Estimates only: a machine-learned model predicted what each named method would give, and no value below is a calculation or measurement. Some random noise has been added.

Applied to antimony on a host lattice site at the interface of Li on Ge(111) (remark: an idealized interface), ML-estimated r²SCAN gives the solute segregation energy (energy with the dopant at its preferred interface site less that with it in the semiconductor) as -1.68 eV.
ML-estimated r²SCAN predicts the segregation energy (minimum dopant energy over interface sites minus its energy within the semiconductor) for hydrogen at an interstitial site at the plane of contact between Ta and Si(110) (remark: an idealized interface) to be -1.26 eV.
In this work, the best-site segregation energy for a substitutional selenium atom where YGa₆ meets Si(111) (remark: an idealized interface) at the ML-estimated r²SCAN level is about -1.9 eV.
System: interstitial niobium at an interface site in the CaGe/Si(001) stack (remark: an idealized interface); functional: ML-estimated r²SCAN; segregation energy per atom (most stable interface position minus a position inside the semiconductor): -1.1 eV.
For interstitial scandium located at the Ge(110)/YSi boundary (remark: an idealized interface), the segregation energy at the ML-estimated r²SCAN level of theory is about -2.34 eV.
As for an interface between NiGe and Si(111) containing a single gold interstitial (remark: an idealized interface), the segregation energy (energy change on moving the dopant from inside the semiconductor to its most stable interface site) with ML-estimated r²SCAN comes out at -2.1 eV.
We consider one nickel atom in an interstitial position located at the SiGe(001)/ScGe boundary (remark: an idealized interface), for which the ML-estimated r²SCAN interface segregation energy (referenced to the dopant inside the semiconductor, negative if the best interface site attracts it) is about -1.3 eV.
Applied to the molybdenum interstitial at the boundary between SiGe(001) and a film of Gd (hcp) (remark: an idealized interface), ML-estimated r²SCAN gives the segregation energy (best interface site versus semiconductor bulk, negative values favour pile-up) as -4.5 eV.
Our ML-estimated r²SCAN estimate of the interfacial segregation energy for a single hydrogen interstitial at the junction of Li and Si(001) (remark: an idealized interface) is about -1.5 eV.
Evaluating the dopant segregation energy (positive if the dopant prefers the semiconductor interior to every interface site) for one arsenic atom in place of a host Si atom located at the Si(001)/Sc₀.₉Al₀.₁O₁.₅ boundary (remark: an idealized interface; a learned potential made the glass) with ML-estimated r²SCAN gives -0.3 eV.
Note on the magnesium-on-Si substitution in the interfacial region of Lu/Si(111) (remark: an idealized interface): interfacial dopant segregation energy with ML-estimated r²SCAN is about -3.42 eV.
Going by ML-estimated r²SCAN, the segregation energy (dopant energy at the best interface site minus that inside the semiconductor) for arsenic on a host lattice site where LaSe (relaxed from COD 1539378) meets Si(111) (remark: an idealized interface) should be about -2.1 eV.
